Machine-learning estimates, not calculations

Compound	Functional	Remark	Result
hexagonal Cr2AlC (0001)/tetragonal TbVO4 (100) junction	ML-r²SCAN+rVV10	this method failed a lab check: work of separation	work of interfacial separation 1.88 J/m²
P6422 TaSi2(10-10) on Im-3m Nb(100)	ML-r²SCAN+rVV10	-	work of interfacial separation 4.77 J/m²
orthorhombic WP2 (010)/orthorhombic SrCaGe (100) junction	ML-r²SCAN+rVV10	this method failed a lab check: work of separation	work of interfacial separation 1.58 J/m²
P63mc CdS(10-10) on Pnnm CaBr2(010)	ML-r²SCAN+rVV10	-	work of interfacial separation 0.62 J/m²
cubic Pt (111)/rhombohedral Ba3V2O8 (01-12) junction	ML-r²SCAN+rVV10	this method failed a lab check: work of separation	work of interfacial separation 0.83 J/m²
Pna21 BeSiN2(010) on Pmn21 AgCd2GaS4(100)	ML-r²SCAN+rVV10	-	work of interfacial separation 1.23 J/m²
tetragonal MoSi2 (001)/trigonal Nd2O3 (0001) junction	ML-r²SCAN+rVV10	this method failed a lab check: work of separation	work of interfacial separation 1.61 J/m²
Pm-3m PrHg(110) on C2/c Ta6S(10-1)	ML-r²SCAN+rVV10	-	work of interfacial separation 2.48 J/m²
cubic K3AuO (110)/hexagonal MgTe (11-20) junction	ML-r²SCAN+rVV10	-	work of interfacial separation 0.21 J/m²
cubic Fe (110)/HfO2 (110) [Pca21] junction	ML-r²SCAN+rVV10	this method failed a lab check: work of separation	work of interfacial separation 2.03 J/m²
orthorhombic FeB (210)/TaN (10-10) [P-6m2] junction	ML-r²SCAN+rVV10	-	work of interfacial separation 2.22 J/m²
hexagonal ZrB2 (10-11)/orthorhombic Rb2P3 (001) junction	ML-r²SCAN+rVV10	this method failed a lab check: work of separation	work of interfacial separation 0.49 J/m²
P-6m2 NbN(10-11) on Pnnm CrB4(100)	ML-r²SCAN+rVV10	-	work of interfacial separation 4.63 J/m²
Cd (0001) on NiSi2 (110) (fluorite type)	ML-r²SCAN+rVV10	this method has passed no lab check, and failed one on pairs that react	work of separation (WoS) 1.26 J/m²
rhombohedral MgCN2 (01-12)/rhombohedral La2GeI2 (0001) junction	ML-r²SCAN+rVV10	-	work of interfacial separation 0.23 J/m²
cubic LaNi2 (110)/hexagonal Zr (10-10) junction	ML-r²SCAN+rVV10	-	work of interfacial separation 3.08 J/m²
tetragonal CuAl2 (110)/cubic TbAs (100) junction	ML-r²SCAN+rVV10	-	work of interfacial separation 1.4 J/m²
Zr (0001) on CaTiO3 (001) (orthorhombic perovskite type)	ML-r²SCAN+rVV10	this method failed a lab check: a work of adhesion's change between two substrates	work of separation (WoS) 2.39 J/m²
hexagonal YB2 (10-11)/tetragonal BaTiO3 (110) junction	ML-r²SCAN+rVV10	this method failed a lab check: work of separation	work of interfacial separation 1.53 J/m²
hexagonal TiB2 (0001)/orthorhombic ZrGeTe4 (010) junction	ML-r²SCAN+rVV10	this method failed a lab check: work of separation	work of interfacial separation 2.87 J/m²
cubic Ti2C (111)/hexagonal Dy (0001) junction	ML-r²SCAN+rVV10	-	work of interfacial separation 3.32 J/m²
Pnnm CuSe2(010) on Pnma SrV2O6(001)	ML-r²SCAN+rVV10	this method failed a lab check: work of separation	work of interfacial separation 0.39 J/m²
cubic Nb (110)/tetragonal PbF4 (001) junction	ML-r²SCAN+rVV10	this method failed a lab check: work of separation	work of interfacial separation 7.23 J/m²
tetragonal W2B (101)/monoclinic TaAs2 (20-1) junction	ML-r²SCAN+rVV10	-	work of interfacial separation 3.35 J/m²